Output of a DFT surrogate for real and hypothetical materials (not first-principles results)

We ran ML-r2SCAN+rVV10 on Ca₅H₉ErN₂O₈ (C222₁) and found that its modulus of rigidity (G) is 37.1 GPa.